ML-r2SCAN+rVV10 with HSE06 band edges gives the cubic ZnSe(110)/stannite-type Cu2CdSnTe4(001) interface an Ev(film) - Ev(substrate) of -1.42 eV.
ML-r2SCAN+rVV10 with HSE06 band edges gives the monoclinic Ba3As14(010)/monoclinic ZnAs2(100) interface an Ev(film) - Ev(substrate) of -0.94 eV.
ML-r2SCAN+rVV10 with HSE06 band edges gives the orthorhombic PdF4(100)/monoclinic Nb2O5(100) interface an Ev(film) - Ev(substrate) of -0.63 eV.
ML-r2SCAN+rVV10 with HSE06 band edges predicts that I-42m Cu2CdSiTe4(001) on P42/m PdS(001) has an Ev(film) - Ev(substrate) of 0.51 eV.
ML-r2SCAN+rVV10 with HSE06 band edges gives the cubic CuBr(110)/trigonal Si3N4(10-10) interface an Ev(film) - Ev(substrate) of 1.37 eV.
ML-r2SCAN+rVV10 with HSE06 band edges gives the cubic PtP2(110)/zircon-type YVO4(110) interface an Ev(film) - Ev(substrate) of 3.15 eV.
ML-r2SCAN+rVV10 with HSE06 band edges predicts that the orthorhombic SrCaSi(100)/hexagonal ZnO(10-10) interface has an Ev(film) - Ev(substrate) of 2.55 eV.
ML-r2SCAN+rVV10 with HSE06 band edges predicts that the cubic InP(111)B/tetragonal TlInTe2(100) interface, fit 2 has an Ev(film) - Ev(substrate) of -0.18 eV.
ML-r2SCAN+rVV10 with HSE06 band edges predicts that the cubic PbTiO3(100)/cubic BaSnO3(100) interface, fit 3 has an Ev(film) - Ev(substrate) of 1.06 eV.
ML-r2SCAN+rVV10 with HSE06 band edges predicts that the tetragonal KGa3(110)/rhombohedral Bi2Te3(0001) interface has an Ev(film) - Ev(substrate) of 1.04 eV.
ML-r2SCAN+rVV10 with HSE06 band edges gives P42/nmc HfO2(001) on Pna21 LiB3O5(100) an Ev(film) - Ev(substrate) of 0.50 eV.
ML-r2SCAN+rVV10 with HSE06 band edges predicts that the cubic CuBr(110)/tetragonal CuGaS2(110) interface has an Ev(film) - Ev(substrate) of 0.07 eV.
ML-r2SCAN+rVV10 with HSE06 band edges gives the cubic Th3P4(110)/cubic ZnSe(110) interface an Ev(film) - Ev(substrate) of 0.77 eV.
ML-r2SCAN+rVV10 with HSE06 band edges predicts that the hexagonal WS2(0001)/trigonal CaMg2N2(0001) interface has an Ev(film) - Ev(substrate) of -0.69 eV.
ML-r2SCAN+rVV10 with HSE06 band edges predicts that the orthorhombic OsAs2(010)/cubic BaZrO3(100) interface has an Ev(film) - Ev(substrate) of 1.39 eV.
ML-r2SCAN+rVV10 with HSE06 band edges gives the orthorhombic Sb2Se3(100)/trigonal CaZn2P2(0001) interface an Ev(film) - Ev(substrate) of -1.10 eV.
ML-r2SCAN+rVV10 with HSE06 band edges gives the Nowotny–Juza LiZnP(110)/tetragonal SrWO4(001) interface an Ev(film) - Ev(substrate) of 4.42 eV.
ML-r2SCAN+rVV10 with HSE06 band edges gives the cubic Cs2PbCl6(100)/stannite-type Ag2ZnSnS4(001) interface an Ev(film) - Ev(substrate) of -1.81 eV.
ML-r2SCAN+rVV10 with HSE06 band edges gives I41/a SrZnF4(001) on R-3m NaLuS2(10-14) an Ev(film) - Ev(substrate) of -4.37 eV.
ML-r2SCAN+rVV10 with HSE06 band edges predicts that the orthorhombic SrN6(113)/cubic Ge(110) interface has an Ev(film) - Ev(substrate) of -3.32 eV.
ML-r2SCAN+rVV10 with HSE06 band edges predicts that the SiO2(101) [I-42d]/tetragonal Ba3SiO5(112) interface has an Ev(film) - Ev(substrate) of -5.28 eV.
ML-r2SCAN+rVV10 with HSE06 band edges gives Pbca ZnSb(010) on Fm-3m RbH(110), fit 2 an Ev(film) - Ev(substrate) of 2.22 eV.
ML-r2SCAN+rVV10 with HSE06 band edges predicts that F-43m ScPtSb(100) on P4/ncc Sr3SiO5(101) has an Ev(film) - Ev(substrate) of 3.55 eV.
ML-r2SCAN+rVV10 with HSE06 band edges gives the orthorhombic CaSO4(001)/tetragonal AgGaS2(110) interface an Ev(film) - Ev(substrate) of -2.61 eV.